A machine-learned model estimated all of the following values to approximate the stated functional; they are not calculations or measurements. Some random noise has been added.

Surrogate r2SCAN puts the relaxed film-substrate work of separation for Al(111) in contact with B-ended aluminium diboride-type VB2(0001) across an interface containing 9.7 F atoms per square nanometre (remark: not checked against measurements) at about 1.7 J m⁻².
The surrogate r2SCAN functional places the relaxed work of separation for Ta(110) in contact with scheelite-type LiYF4(101) across an interface containing S at an areal density of 4.4 nm^-2 (remark: not checked against measurements) at about 0.3 J m⁻².
For a film of Pd(001) on tugarinovite-type MoO2(100) with 1.05 ML of Cl at the interface (remark: this method has passed no lab check, and failed one on pairs that react), the relaxed separation work at the surrogate r2SCAN+rVV10 level of theory is about 2.1 J m⁻².
The surrogate r2SCAN+rVV10 data give the work of adhesion (energy per area to part the interface into relaxed surfaces, leaving the impurity where the energy is lower) for the Nb(110)/Si-ended X1 oxyorthosilicate-type La2SiO5(010) junction incorporating 6.5e14 C atoms per square centimetre (remark: this method failed a lab check: a work of adhesion's change between two substrates) as about 1.4 J m⁻².
Evaluating the interfacial work of separation for an interface holding 4.9 atoms/nm² of O between TiN(001) and molybdenum disilicide-type WSi2(001) (remark: not checked against measurements) with surrogate r2SCAN gives 1.4 J m⁻².
